Crystal & Space group & System & Theory & Remark & Result \\
\hline
Re in Ni at 550 K & - & - & ML-r²SCAN & - & free energy change per solute atom on segregation from the bulk to grain boundaries -0.15 eV \\
AlAs/Al$_{0.875}$Ga$_{0.125}$As$_{0.75}$Sb$_{0.25}$ interface grown on InP(001) & - & - & ML-HSE06 + SOC & this method failed a lab check & conduction-band offset (Al$_{0.875}$Ga$_{0.125}$As$_{0.75}$Sb$_{0.25}$ minus AlAs) 0.17 eV \\
LaMg$_{3}$P$_{3}$ & R$\bar{3}$ & - & ML-r²SCAN and r²SCAN+rVV10 & - & optical dielectric constant 8.1 \\
Ca6GdSc(BO3)6 & R-3 & (10-11) surface, from the bulk band edges & ML-r²SCAN & - & valence band maximum below the vacuum level 6.44 eV \\